| crystal | symmetry | case | theory | remark | result |
|---|---|---|---|---|---|
| Bi$_2$Cu$_4$O | Cmcm | - | ML-r2SCAN+rVV10 | - | estimated band gap 0.00 eV |
| In$_2$SiTe | I$\bar{4}$2d | (110) surface plane | ML-RPBE | - | adsorption energy of S by RPBE -0.45 eV |
| Cr$_5$Bi$_2$O$_{18}$ | P3$_2$ | - | ML-r2SCAN+rVV10 | - | mean electron effective mass 6.6 m_e |
| cubic ZnS(110) on top of hexagonal AgCoO$_2$(10$\bar{1}$0) | - | - | ML-r2SCAN+rVV10 with HSE06 band edges | - | valence offset (film less substrate) 0.02 eV |
| NbCrRa$_2$O$_6$ | Fm$\bar{3}$m | - | ML-r2SCAN+U | - | hole mass 3.6 m_e |
| S$_{0.56}$Ge$_{0.16}$Si$_{0.15}$Ga$_{0.13}$ glass | - | - | ML-HSE06 | a learned potential made the glass | estimated gap without tail states 2.63 eV |
| Mg8Al3Au3S2 | I4/mmm | - | ML-r²SCAN | - | estimated band gap 0.00 eV |
| X2 oxyorthosilicate-structured Y$_2$SiO$_5$(001)/Cd(0001) interface | - | - | ML-r2SCAN+rVV10 with HSE06 band edges | - | electron barrier 3.03 eV |
| AgMoSr$_2$Sb$_2$ | P$\bar{6}$m2 | - | ML-r²SCAN | - | shear modulus 27.1 GPa |
| Er$_2$SiO$_4$Se | Pbcm | - | ML-r²SCAN | - | formation energy -3.33 eV/atom |
| AgPd$_2$Mg$_8$ | C2/m | (100) surface plane | ML-r²SCAN | - | adsorption energy of H by r2SCAN -0.32 eV |
| Pd(100) contact to 1L BiOBr | - | - | ML-r2SCAN+rVV10 | - | unrelaxed work of separation 0.80 J/m² |
| Al$_2$ErTeSe$_2$I$_3$ | Pmmn | at 300 K | ML-r2SCAN+rVV10 | - | isotopically pure lattice thermal conductivity 1.02 W/(m K) |
| CaP2O6 | Cc | S on O's site | ML-r2SCAN with HSE06 band edges | further charges may be stable | transition level above valence band (+1/0) 1.58 eV |
| CoTaSi | P4/nmm | - | ML-r²SCAN | - | formation energy -0.62 eV/atom |
| AuCu$_{19}$Al$_7$Ta$_7$ | C2/m | - | ML-r²SCAN | without LO-TO splitting | highest zone-center phonon frequency 368 cm-1 |